NbBeSi (P6₃/mmc) by ML-r²SCAN → plasma frequency 5.28 eV
Li₂Hf₃N₄ (P6₃mc) by ML-r²SCAN → plasma frequency 3.21 eV
Hf₂PdCo (I4̄m2) by ML-r²SCAN, from the Fermi surface → mean plasma frequency 3.25 eV
Zr2CuAl4 (Cmcm) by ML-r²SCAN → plasma frequency 3.02 eV
Pd₅In₃ (Cmmm) by ML-r²SCAN → plasma frequency 5.51 eV
Sn₄SbTeSe₂ (P2/m) by ML-r²SCAN+rVV10 → plasma frequency 4.26 eV
BaTa₂₄Al₅Ni₃ (P4/nmm) by ML-r²SCAN → plasma frequency 2.88 eV
SrMgN (Cmcm) by ML-r²SCAN+rVV10 → plasma frequency 3.16 eV
BaFe4Ge6Ir (P-3m1) by ML-r²SCAN → plasma frequency 2.19 eV
Rh₆CuIn₅ (C2/m) by ML-r²SCAN, from the Fermi surface → mean plasma frequency 4.16 eV
Ac₄InS₃ (Pm3̄m) by an ML model of the bands' velocities (r²SCAN, with PBEsol's spin-orbit correction) → plasma energy in r2SCAN 2.89 eV
Pd₂FeSn₂ (Cmc2₁) by ML-r²SCAN → plasma frequency 3.21 eV
Ca3Al2Be7 (R-3m) by ML-r²SCAN → plasma frequency 4.57 eV
BaGaN (P4/nmm) by ML-r²SCAN → plasma frequency 3.17 eV
Sr₂Pd₄Zn₃Al (P4̄m2) by ML-r²SCAN → plasma frequency 4.60 eV
Al₂CuNi₂₁IrPd₁₅ (P3̄m1) by ML-r²SCAN → plasma frequency 4.34 eV
HfZr₂Mn₈Al (Cm) by ML-r²SCAN → plasma frequency 1.50 eV
Zr₆NiRu₅ (Immm) by ML-r²SCAN → plasma frequency 3.71 eV
Ti2NbPt3 (Imma) by ML-r²SCAN → plasma frequency 4.70 eV
SrLa₂MgIr (P4/mmm) by ML-r²SCAN → plasma frequency 2.98 eV
K8Zr18N27 (P-3m1) by ML-r²SCAN → plasma energy in r2SCAN 1.38 eV
Sr₂Ga₄Si₂Ni₄As₂Au₅ (Amm2) by ML-r²SCAN → plasma frequency 3.83 eV
Y₃Ga₃Fe₂Rh₄ (Cmcm) by ML-r²SCAN → plasma frequency 2.23 eV
LaIrAlGe₂ (I4̄m2) by ML-r²SCAN → plasma frequency 3.54 eV
BaLaPt2As2 (P-3m1) by ML-r²SCAN → plasma frequency 3.49 eV
Pd₂AgAl₃ (P6₃/mmc) by ML-r²SCAN, from the Fermi surface → mean plasma frequency 6.33 eV
LaPd2Ga2 (P4/nmm) by ML-r²SCAN → plasma frequency 4.35 eV
Y₂ZrN₃ (Immm) by ML-r²SCAN → plasma frequency 5.24 eV
SrZr₂TaMn₄Rh₂ (P2) by ML-r²SCAN → plasma frequency 1.99 eV
TiNbIn (P6₃/mmc) by ML-r²SCAN → plasma frequency 2.82 eV
Li₂ThPd₅ (I4/mmm) by ML-r²SCAN → plasma frequency 3.75 eV
CuHfGa6 (P4/mmm) by ML-r²SCAN → plasma frequency 5.80 eV